compound  space group  theory  lowest bare plasma energy over all polarisations [eV]
ThCr2P2C  P4/mmm  ML-r2SCAN  2.26